Estimated by a model fitted to DFT

estimated HSE06 predicts that a single Ti atom replacing Hf and Br on the O sublattice on neighbouring sites in monoclinic HfO2 (remark: shallow levels aren't counted) has a thermodynamic -1/-2 level above the valence band of 5.56 eV.